V2Ga3Al4 in #12
functional: ML-r2SCAN
bulk modulus: 108 GPa

Ca7ScCu4(CO4)(AsO4)7 in Pm
functional: ML-r2SCAN+U
bulk modulus: 78 GPa

InNbO3 in #29
functional: ML-r2SCAN+rVV10
bulk modulus: 53 GPa

C14H13N3 in Imma
functional: ML-r2SCAN+rVV10
bulk modulus: 12.4 GPa

PtMnGe3 in #107
functional: ML-r2SCAN
bulk modulus: 98 GPa

DyAgBi2 in #129
functional: ML-r2SCAN+rVV10
bulk modulus: 67 GPa

LiMgCrVO4 in #2
functional: ML-r2SCAN+U
bulk modulus: 160 GPa

Cs3OBr in #194
functional: ML-r2SCAN
bulk modulus: 13.4 GPa

Ta7GeW3S22 in #12
functional: ML-r2SCAN+rVV10
bulk modulus: 47.1 GPa

RuIr6Sn in #123
functional: ML-r2SCAN
bulk modulus: 319 GPa

Nb7N8 in #225
functional: ML-r2SCAN
bulk modulus: 311 GPa

Sr2InSbP in P21/m
functional: ML-r2SCAN+rVV10
bulk modulus: 35.5 GPa

Ta5Ni8Sn5Sb4P4 in I4/m
functional: ML-r2SCAN
bulk modulus: 122 GPa

InCZn3·H2Zn in P21/m
functional: ML-r2SCAN+rVV10
bulk modulus: 58 GPa

Ce2Mo2C3 in C2/m
functional: ML-r2SCAN
bulk modulus: 148 GPa

Hf2Be3Mg in #139
functional: ML-r2SCAN+rVV10
bulk modulus: 94 GPa